# Values estimated by a neural network

| crystal | symmetry | system | method | E$_{surf}$ [J m⁻²] |
|---|---|---|---|---|
| LaAgAs2 | P4/nmm | (101) surface | ML-r2SCAN+rVV10 | 1.09 |